Estimated by a model fitted to DFT

1. A15 Nb₃Au(110)/B2 YAg(110) junction: ML-estimated r²SCAN+rVV10 interfacial work of separation 3.2 J/m²
2. δ-Ni₂Si(100)/cubic Si(110) junction: ML-estimated r²SCAN+rVV10 (remark: this method failed a lab check: work of separation) interfacial work of separation 3.57 J/m²
3. hexagonal ScTe(101̄0)/rhombohedral RbHoS₂(0001) junction: ML-estimated r²SCAN+rVV10 (remark: this method failed a lab check: work of separation) interfacial work of separation 0.27 J/m²
4. R-3m Bi(0001) on I4/mmm In(101): ML-estimated r²SCAN+rVV10 interfacial work of separation 0.55 J/m²
5. Ta(110) on CoSi(110) (FeSi structure): ML-estimated r²SCAN+rVV10 (remark: this method has passed no lab check, and failed one on pairs that react) interfacial work of separation 4.2 J/m²
6. tetragonal TiAl(101)/cubic HfN(100) junction: ML-estimated r²SCAN+rVV10 interfacial work of separation 2.4 J/m²
7. layered LiNbO₂(0001)/hexagonal Si₃N₄(101̄0) junction: ML-estimated r²SCAN+rVV10 interfacial work of separation 2.1 J/m²
8. tetragonal CuMnAs(100)/hexagonal InN(112̄0) junction: ML-estimated r²SCAN+rVV10 (remark: this method failed a lab check: work of separation) interfacial work of separation 1.83 J/m²
9. bcc Cr(110)/cubic HfB₁₂(110) junction: ML-estimated r²SCAN+rVV10 interfacial work of separation 5.33 J/m²
10. cubic ZrRu(110)/wurtzite-derived Mg₂PN₃(100) junction: ML-estimated r²SCAN+rVV10 (remark: this method failed a lab check: work of separation) interfacial work of separation 1.62 J/m²
11. tetragonal Hf₃Ge₂(110)/monoclinic Ta₆S(001) junction: ML-estimated r²SCAN+rVV10 interfacial work of separation 4.5 J/m²
12. TaN(101̄0) (P6̄2m)/oP₁₀-CrB₄(100) junction: ML-estimated r²SCAN+rVV10 interfacial work of separation 6.74 J/m²
13. tetragonal CoPt(001)/fcc Co(110) junction: ML-estimated r²SCAN+rVV10 interfacial work of separation 4.29 J/m²
14. Sr(111) on a S-terminated Ti₂SC(0001) (211 MAX structure) substrate: ML-estimated r²SCAN+rVV10 (remark: this method has passed no lab check, and failed one on pairs that react) interfacial work of separation 2.36 J/m²
15. rhombohedral CaCO₃(0001)/SiO₂(101) (P4₁2₁2) junction: ML-estimated r²SCAN+rVV10 interfacial work of separation 2.47 J/m²
16. monoclinic Pd₅B₂(100)/orthorhombic RuB₂(110) junction: ML-estimated r²SCAN+rVV10 interfacial work of separation 3.5 J/m²